Surrogate-model predictions

Fm3̄m thorium monoselenide (100) on a P6₃/mmc molybdenum ditelluride (0001) substrate / ML-predicted r2SCAN+rVV10 (remark: this method failed a lab check: work of separation) / work of separation: 0.7 J/m²
Im-3m Ta(100) on Fd-3m HfW2(110) / ML-predicted r2SCAN+rVV10 / work of separation: 5.4 J/m²
Im3̄m iron(100) on a Pm3̄m YZn(100) substrate / ML-predicted r2SCAN+rVV10 / work of separation: 3.2 J/m²
P4/mmm CoPt(001) on a Fm3̄m sodium bromide (110) substrate / ML-predicted r2SCAN+rVV10 (remark: this method failed a lab check: work of separation) / work of separation: 0.8 J/m²
potassium(110)/V-terminated aluminium diboride-structured vanadium diboride (0001) interface / ML-predicted r2SCAN+rVV10 (remark: this method has passed no lab check, and failed one on pairs that react) / work of separation: 0.8 J/m²
Pm3̄m HfIr₃(111) on a Fm3̄m potassium bromide (100) substrate / ML-predicted r2SCAN+rVV10 (remark: this method failed a lab check: work of separation) / work of separation: 0.6 J/m²
P2₁3 ruthenium monosilicide (100) on a P4/nmm thorium oxytelluride (001) substrate / ML-predicted r2SCAN+rVV10 / work of separation: 0.9 J/m²
Cmcm nickel monoboride (010) on an Immm Nb₃B₄(101) substrate / ML-predicted r2SCAN+rVV10 / work of separation: 3.7 J/m²
Pbcm CaNb2O4(100) on Cmcm Sr3Sn2O7(100) / ML-predicted r2SCAN+rVV10 / work of separation: 0.9 J/m²
P-3m1 Rb2PtC2(10-10) on R-3m Bi2GeTe4(0001) / ML-predicted r2SCAN+rVV10 / work of separation: 0.4 J/m²
lead(111)/WC-terminated ζ-Fe2N-structured ditungsten carbide (110) interface / ML-predicted r2SCAN+rVV10 (remark: this method has passed no lab check, and failed one on pairs that react) / work of separation: 1.9 J/m²
P6/mmm zirconium diboride (101̄1) on a Pm3̄m ErMg(111) substrate / ML-predicted r2SCAN+rVV10 / work of separation: 3 J/m²
P6₃/mmc osmium(101̄0) on a P4̄3n silver phosphate (100) substrate / ML-predicted r2SCAN+rVV10 (remark: this method failed a lab check: work of separation) / work of separation: 2.2 J/m²
Sr(111) on OsO2(101) (rutile structure) / ML-predicted r2SCAN+rVV10 (remark: this method has passed no lab check, and failed one on pairs that react) / work of separation: 2.6 J/m²
I4/mmm indium(110) on a R3̄ Y₆WO₁₂(101̄1) substrate / ML-predicted r2SCAN+rVV10 (remark: this method failed a lab check: work of separation) / work of separation: 0.9 J/m²
P6₃/mmc trititanium aluminide (101̄0) on a P6/mmm niobium diboride (101̄1) substrate / ML-predicted r2SCAN+rVV10 / work of separation: 4.1 J/m²
La(001) on BaWO4(101) (scheelite structure) / ML-predicted r2SCAN+rVV10 (remark: this method failed a lab check: a work of adhesion's change between two substrates) / work of separation: 0.8 J/m²
Pnma iridium monosilicide (011) on a Fm3̄m holmium monosulfide (100) substrate / ML-predicted r2SCAN+rVV10 / work of separation: 1.9 J/m²
Pnma hafnium monosilicide (210) on a Fm3̄m potassium bromide (100) substrate / ML-predicted r2SCAN+rVV10 (remark: this method failed a lab check: work of separation) / work of separation: 0.4 J/m²
Pmmn Cu₃Al(100) on a Pm3̄m TiRe(111) substrate / ML-predicted r2SCAN+rVV10 / work of separation: 3.9 J/m²
P3̄m1 tantalum hemicarbide (0001) on a Fd3̄m NdPt₂(100) substrate / ML-predicted r2SCAN+rVV10 / work of separation: 4.3 J/m²
P2₁/m tantalum triselenide (001) on a Fm3̄m calcium(111) substrate / ML-predicted r2SCAN+rVV10 / work of separation: 2.2 J/m²
Fm3̄m cobalt disilicide (110) on an Ia3̄ indium oxide (110) substrate / ML-predicted r2SCAN+rVV10 (remark: this method failed a lab check: work of separation) / work of separation: 2.4 J/m²
Fm3̄m gold(110) on an I4̄2m Cu₂CdGeTe₄(110) substrate / ML-predicted r2SCAN+rVV10 (remark: this method failed a lab check: work of separation) / work of separation: 1.3 J/m²